Properties predicted by machine learning for possibly hypothetical materials (not simulated directly).

ZnP2 in P21/c, Se on P's site by ML-r2SCAN with HSE06 band edges (remark: further charges may be stable) -> (+1/0) donor level above the valence band 0.68 eV
melt-quenched amorphous Si0.73Mg0.21Ti0.06O1.069N0.48 by ML-r²SCAN (remark: a learned potential made the glass) -> predicted bandgap energy with band tails included 2.32 eV
(100) Cs2 Lu2 O7 Sr1 Th1 surface in Pba2 by ML-r²SCAN -> ionization energy 2.50 eV
melt-quenched amorphous (Ta2O5)0.346(Al2O3)0.192(HfO2)0.323(ZrO2)0.138 by ML-r2SCAN+rVV10 (remark: a learned potential made the glass) -> ΔE_form -3.26 eV per atom
Co3 Se5 Tl1 in I4/m by ML-r2SCAN+rVV10 -> shear modulus 27.7 GPa
I-42m Cu2HgGeS4(001) covered by Pnma MoO3(100) by ML-r2SCAN+rVV10 with HSE06 band edges -> hole barrier from MoO3 into Cu2HgGeS4 -2.36 eV
melt-quenched amorphous Ge19As35Sb46 by ML-r2SCAN+D3 (remark: a learned potential made the glass) -> predicted electronic band gap ignoring tail states 1.11 eV
crystalline NbZrC2 on amorphous ZrO2 with 4.5 O/nm² between them by ML-r²SCAN (remark: a learned potential made the glass) -> unrelaxed interfacial separation energy per unit area 3.78 J m⁻²